Approximate values: calculated results with some random noise added.

The entry for the copper Σ = 3 (111) boundary with one compressed-site vacancy per 3-fold supercell records the approximate DFT (r2SCAN) segregation energy per defect as about -0.17 eV.
The approximate r²SCAN (VASP, on a learned potential's structure, coarse mesh) functional places the segregation energy per defect for a Σ9(221) boundary in iridium with one sulfur atom in each of interstices 1 and 2 at -2.50 eV.
Within the approximate DFT (r2SCAN) approximation, the segregation energy per defect for the C-decorated Σ3(111) GB in Mo (interstitial position 1) takes the value about -2.45 eV.
Turning to the Σ3(112) GB in Cu with interstitial C at site 1 in a 4× supercell, the approximate DFT (r2SCAN) segregation energy per defect amounts to -0.7 eV.
Entry for a Σ = 5 (210) coincidence-site-lattice boundary in Cu with C occupying interstitial void 1 in a 3-fold cell: approximate DFT (r2SCAN) segregation energy per defect = about -1.08 eV.
Method: approximate DFT (r2SCAN); property: segregation energy per defect; structure: a Σ13(510) tungsten grain boundary with sulfur occupying interstice 1 in a cell enlarged by a factor of 2; value: -3.47 eV.
If approximate LDA (Quantum ESPRESSO, on a learned potential's structure) is used for a Σ = 5 (210) coincidence-site-lattice boundary in Cu with S occupying interstitial void 1 in a 2-fold cell, the resulting segregation energy per defect is -0.6 eV.
The approximate LDA (Quantum ESPRESSO, on a learned potential's structure) segregation energy per defect for the Σ = 11 (113) boundary in iridium with sulfur segregated to the large-volume substitutional site in a supercell 3 times the base cell is about -0.37 eV.
When a Σ9(114) grain boundary in W with P at interstitial site 1 and C at interstitial site 3 is treated with approximate r²SCAN (VASP, on a learned potential's structure, cutoff ev: 450, mesh ang: 32, semicore: True), the segregation energy per defect is -2.27 eV.
We consider a (11-23) grain boundary in Ru, second form, with its roomy atom taken out and its tight atom taken out, for which the approximate r²SCAN (Ansatz, on a learned potential's structure, mesh ang: 45) segregation energy per defect is about -1.88 eV.
Within the approximate HSE06 (Ansatz, on a learned potential's structure, coarse mesh) approximation, the segregation energy per defect for a Σ9(114) grain boundary in W with its roomy atom taken out takes the value -3.6 eV.
Using approximate DFT (r2SCAN), we find that the segregation energy per defect for a (10-13) grain boundary in Ru with O for its roomy atom is -0.32 eV.
